Estimates, from a fitted model

For each compound: ML-estimated fundamental band gap [electron volts]; ML-estimated volume per atom [Å³]
Sr4LiSbP2 is 1.4 29.3
cubic Zn1.1Ga1.71Fe0.09Ge0.1O4 (Fd-3m) is 3.9 10.42
Ba0.9Sr0.1Si2 is 1.2 27.3
Ho0.85Tb0.15SI (Pmmn) is 3.2 33.3
KHfCuS2.76Se0.24 is 1.5 21.5
NaAg5(PS4)2 is 2.5 21.3
NaAlMo1.9W0.1O8 is 4.1 14.14
Al4AgHg5AsS14 is 2.3 23.6
Sm1.84Er0.16SeO2 is 3.3 18.36
Cs1.92Rb0.08O is 1.7 33.0
Se2NaLi3S5 is 2.1 20.4
Ge0.05Sn0.97Se0.95S0.03 is 0.9 26.7
AuHfKSe3 is 1.4 25.4
Te3P2 is 1.0 27.5
Mg0.2Mn0.8SiN2 is 3.7 10.95
O0.05C23.95H56BiBr9Si4 is 3.2 12.13
Ca2MgMoO6 (I4/m) is 2.7 11.50
LaMoN3 is 1.1 12.87
LuPrCdSe4 is 1.9 27.9
Mn3N7ClO13 is 2.8 12.96
K3Sm(SbSe4)2 is 1.6 31.3
monoclinic Li2B2Se7 (C2/c) is 2.2 21.1
Ca0.22Fe0.78O is 1.3 10.95
Rb2Ru2Te2O11 is 1.0 14.80
KBi0.4Sb0.6S2O8 is 4.0 14.40
EuBr4 is 2.3 33.7
NaAg2SbS4 is 2.2 24.2
CuAl0.06Ga0.94Te2 is 1.3 26.9
CO0.8H0.2S is 3.0 15.64
BaMg5Sb4 is 0.75 29.2
PtFe2O4 is 1.2 10.95
NiC2(SeN)2 is 2.2 17.76